Values estimated by a neural network for possibly hypothetical materials (not calculations)

formula	space group	theory	ρλ [×10⁻¹⁶ Ω m²]
Al6In3Ge4Ru5	P4/mmm	ML-r2SCAN	33.8
GaZr3Te3	No. 11	ML-r2SCAN	36.2
Ti2Au3Al	No. 164	ML-r2SCAN	21.1
FeCo2Ni3	No. 123	ML-r2SCAN	7.2
Mg5Ni10Si16	F-43m	ML-r2SCAN	31.0
lacunar spinel AlMo4S8	No. 216	ML-r2SCAN	80
BaAgGaAl	R3m	ML-r2SCAN	18.0
ZrZnAl3	No. 2	ML-r2SCAN	19.1
CePrPd2O6	No. 191	ML-r2SCAN	40.2
Fe5Si2	No. 12	ML-r2SCAN	11.5
Sc3Te8Pt	No. 160	ML-r2SCAN	44.3
Ta2NbWAs4	Amm2	ML-r2SCAN	23.8
HfCu14Sn	No. 38	ML-r2SCAN	15.0
Ti3AuAl2	No. 65	ML-r2SCAN	17.5
Mn6AgNi	No. 123	ML-r2SCAN	15.6
La2Si2Sn	No. 65	ML-r2SCAN	21.8
ThNiH3	No. 5	ML-r2SCAN	23.8
Ba15Ga6Te21Pd28Rh8	P21/m	ML-r2SCAN	48.1
Ag3PdS4	No. 215	ML-r2SCAN	19.7
Mg5HfAg4	P4/mmm	ML-r2SCAN	13.1
HfAgPt2	No. 123	ML-r2SCAN	15.0
Na3Mn4F12	P4mm	ML-r²SCAN+U	106
KBa2P	No. 166	ML-r2SCAN	67
Zr4Sc2Nb7N12	No. 194	ML-r2SCAN	25.6
MgWOsZn	No. 216	ML-r2SCAN	76
Sc2Ti5VGeC6	No. 6	ML-r2SCAN	24.1
La2Zr2Al	No. 225	ML-r2SCAN	14.6
Zr2V3Al	No. 166	ML-r2SCAN	18.4
Sc4NiZn12	Im-3m	ML-r2SCAN	17.0
Te9Mo20S6	No. 123	ML-r2SCAN	48.2
CoRuRh4	No. 47	ML-r2SCAN	7.2
LaEr2Y2	I4/mmm	ML-r2SCAN	17.7